Estimates, from a fitted model

# ML-estimated static dielectric constant; ML-estimated thermal expansion coefficient α [10⁻⁶/K]; ML-estimated highest phonon frequency [cm⁻¹]
Rb4BaCdIBr7 = 6.7 34.1 170
Ba2Si2PbO7 = 16.0 11.5 1000
Ba5MnGe3O12 = 11.7 10.9 830
Ba0.6Sr3.4ErB3O10 = 10.7 10.1 1300
CaSr2Ge2S7 = 10.3 13.1 450
Ba2YbNbCe0.009La0.009O6.036 = 34.6 8.5 760
Pb2B2O5 = 18.1 19.7 1400
CsZr3MnN3F6 = 15.2 9.4 740
Li2TiCr2SiO7 = 11.1 10.9 870
V4SiS8 (F-43m) = 12.7 12.4 520
BiRhWO6 (P-31c) = 39.6 7.6 810
La2ZnRuO6 = 22.9 10.3 670
Sr9Ta6SiO26 = 26.6 9.9 980
Ca2TmPO6 = 13.7 9.7 980
KTa0.54Nb0.46O3 = 568 7.5 630
BaNb2Bi2O9 = 180 9.0 850
SmMoO4F = 11.5 9.2 940
Sr6IrNb4O18 = 35.2 10.3 880
Be3Te5Ni2 = 16.1 13.5 470
Ba2TbCe0.0162Sm0.0018NbO6.04 = 41.2 7.6 800
GdNbMn2O6 = 25.9 9.0 760
SmHWO5 (C2/c) = 15.5 10.0 1900
Be0.1Mg0.9O = 10.2 11.3 630
PrSeBr = 13.5 17.5 200
Ba4NdB3O10 = 12.3 11.6 1300
Ca3LaTa3O12 = 31.0 9.7 870
Li0.99K0.01MgVO4 = 8.7 12.2 900
Hf3SnS8 (Pbcn) = 20.1 9.4 370
LuBa2NbO6 = 38.0 7.5 810
Pr0.81Bi1.19Ru2O6.94 = 27.6 8.3 680
LaGdHg6Te3O18 = 16.0 10.3 750
O6RuSe2 = 10.2 19.0 880